Estimated by a model fitted to DFT

SrPd2 (100) [Fd-3m] on top of chromium tetraboride (101) [Pnnm]; surrogate r2SCAN+rVV10; work per unit area to separate the interface into two free surfaces: 2.95 J/m2
samarium (0001) [P63/mmc] on top of Zr2InN (0001) [P63/mmc]; surrogate r2SCAN+rVV10; work per unit area to separate the interface into two free surfaces: 2.84 J/m2
zinc gallium telluride (001) [I-4] on top of cobalt chromite (100) [Fd-3m]; surrogate r2SCAN+rVV10; work per unit area to separate the interface into two free surfaces: 1.35 J/m2
Gd2BiO2 (101) [I4/mmm] on top of calcium (110) [Fm-3m]; surrogate r2SCAN+rVV10; work per unit area to separate the interface into two free surfaces: 1.76 J/m2
trinickel boride (010) [Pnma] on top of tungsten mononitride (0001) [P-6m2]; surrogate r2SCAN+rVV10; work per unit area to separate the interface into two free surfaces: 6.26 J/m2
ruthenium dioxide (100) [P42/mnm] on top of trinickel diselenide (10-11) [R32]; surrogate r2SCAN+rVV10; work per unit area to separate the interface into two free surfaces: 1.07 J/m2
tantalum monoboride (010) [Cmcm] on top of copper indium diselenide (110) [I-42d]; surrogate r2SCAN+rVV10 (remark: this method failed a lab check: work of separation); work per unit area to separate the interface into two free surfaces: 2.8 J/m2
dicalcium stannide (001) [Pnma] on top of manganese telluride (10-12) [P63/mmc]; surrogate r2SCAN+rVV10; work per unit area to separate the interface into two free surfaces: 1.16 J/m2
Ru7B3 (0001) [P63mc] on top of Cr5B3 (112) [I4/mcm]; surrogate r2SCAN+rVV10; work per unit area to separate the interface into two free surfaces: 5.84 J/m2
osmium (10-10) [P63/mmc] on top of RbHoO2 (10-11) [R-3m]; surrogate r2SCAN+rVV10 (remark: this method failed a lab check: work of separation); work per unit area to separate the interface into two free surfaces: 0.84 J/m2
MnPd (001) [P4/mmm] on top of aluminum (100) [Fm-3m]; surrogate r2SCAN+rVV10; work per unit area to separate the interface into two free surfaces: 4.68 J/m2
Ir(001) on Si-ended W5Si3(110) (W5Si3 structure); surrogate r2SCAN+rVV10 (remark: this method has passed no lab check, and failed one on pairs that react); reversible work per unit area to separate the interface into two free surfaces: 4.72 J/m2
P63/mmc Sr(0001) on R-3m RbLuO2(10-14); surrogate r2SCAN+rVV10 (remark: this method failed a lab check: work of separation); work per unit area to separate the interface into two free surfaces: 0.48 J/m2
Fm-3m Ca(111) on Pm-3m TbZn(110); surrogate r2SCAN+rVV10; work per unit area to separate the interface into two free surfaces: 1.47 J/m2
Hf5Si3 (0001) [P63/mcm] on top of barium disilicate (100) [Pnma]; surrogate r2SCAN+rVV10 (remark: this method failed a lab check: work of separation); work per unit area to separate the interface into two free surfaces: 1.26 J/m2
AuZn (100) [Pm-3m] on top of cobalt distannide (100) [I4/mcm]; surrogate r2SCAN+rVV10; work per unit area to separate the interface into two free surfaces: 1.98 J/m2
HfRu (100) [Pm-3m] on top of silver oxide (100) [Pn-3m]; surrogate r2SCAN+rVV10 (remark: this method failed a lab check: work of separation); work per unit area to separate the interface into two free surfaces: 5.21 J/m2
scandium antimonide (100) [Fm-3m] on top of Mo2GaC (10-12) [P63/mmc]; surrogate r2SCAN+rVV10; work per unit area to separate the interface into two free surfaces: 1.83 J/m2
Ni(001) on CaSnO3(001) (orthorhombic perovskite structure); surrogate r2SCAN+rVV10 (remark: this method failed a lab check: a work of adhesion's change between two substrates); reversible work per unit area to separate the interface into two free surfaces: 2.19 J/m2
Pm-3m FeRh(100) on Fm-3m TiC(100); surrogate r2SCAN+rVV10; work per unit area to separate the interface into two free surfaces: 4.24 J/m2
Ir(001) on PtSi(011) (MnP structure); surrogate r2SCAN+rVV10 (remark: this method has passed no lab check, and failed one on pairs that react); reversible work per unit area to separate the interface into two free surfaces: 4.39 J/m2
PtSn2 (111) [Fm-3m] on top of Ti2AlN (0001) [P63/mmc]; surrogate r2SCAN+rVV10; work per unit area to separate the interface into two free surfaces: 2.89 J/m2
gallium phosphide (111)B [F-43m] on top of Ba2PCl (0001) [R-3m]; surrogate r2SCAN+rVV10; work per unit area to separate the interface into two free surfaces: 0.41 J/m2
bismuth oxychloride (001) [P4/nmm] on top of strontium bismuth tantalate (100) [Cmc21]; surrogate r2SCAN+rVV10; work per unit area to separate the interface into two free surfaces: 0.45 J/m2
Pt3Si (11-1) [C2/m] on top of tantalum dioxide (100) [P42/mnm]; surrogate r2SCAN+rVV10; work per unit area to separate the interface into two free surfaces: 2.13 J/m2
Immm Nb3B4(101) on P-6m2 NbN(10-10); surrogate r2SCAN+rVV10; work per unit area to separate the interface into two free surfaces: 2.51 J/m2
molybdenum disulfide (0001) [R3m] on top of SrN6 (113) [Fddd]; surrogate r2SCAN+rVV10; work per unit area to separate the interface into two free surfaces: 0.26 J/m2
CdZnTe2 (100) [P-4m2] [zincblende (110)] on top of Ca2PI (10-14) [R-3m]; surrogate r2SCAN+rVV10; work per unit area to separate the interface into two free surfaces: 0.59 J/m2
I41/amd ScVO4(101) on I-4 BAsO4(100); surrogate r2SCAN+rVV10; work per unit area to separate the interface into two free surfaces: 0.5 J/m2
Pbcn Mo2C(101) on Fm-3m Ag(100); surrogate r2SCAN+rVV10; work per unit area to separate the interface into two free surfaces: 2.65 J/m2
aluminum diboride (10-11) [P6/mmm] on top of Ti2GaN (0001) [P63/mmc]; surrogate r2SCAN+rVV10; work per unit area to separate the interface into two free surfaces: 4.72 J/m2
palladium (100) [Fm-3m] on top of ruthenium diboride (110) [Pmmn]; surrogate r2SCAN+rVV10; work per unit area to separate the interface into two free surfaces: 4.42 J/m2